A fitted model's guesses for known or invented materials (not first-principles results):

Crystal & Symmetry & System & Functional & Remark & Result \\
\hline
a-(HfO$_{2}$)$_{0.642}$(Nb$_{2}$O$_{5}$)$_{0.258}$(SiO$_{2}$)$_{0.101}$ & - & - & ML-r2SCAN with HSE06's shift & a learned potential made the glass; this method failed a lab check & estimated optical band gap E$_{g}$ from the Tauc plot 4.37 eV \\
a-(HfO$_{2}$)$_{0.98}$(Y$_{2}$O$_{3}$)$_{0.02}$ & - & - & ML-r2SCAN+rVV10 & a learned potential made the glass & Young's modulus E 150 GPa \\
stack of two V$_{2}$GaS$_{2}$ monolayers & - & - & ML-r2SCAN+rVV10 & this method failed a lab check & work of separation 0.404 J/m2 \\
SrZn$_{2}$N$_{2}$ & P$\bar{3}$m1 & Zn and Sr on each other's sites, charge: 0 & ML-r²SCAN & - & formation energy of a pair of neighbouring anti-site defects 3.43 eV \\
La in Ag at 650 K & - & - & ML-r²SCAN & - & grain boundary segregation free energy -0.92 eV \\
Ge$_{2}$SeO$_{3}$ & R$\bar{3}$m & - & ML-HSE & - & estimated band gap E$_{g}$ 2.62 eV \\
Ba4AsBr5 & Immm & - & ML-HSE06+D3 & - & estimated band gap E$_{g}$ 2.25 eV \\
Ti2Ir2PdCuAl2 & P-4m2 & - & ML-r²SCAN & - & estimated band gap E$_{g}$ 0.00 eV \\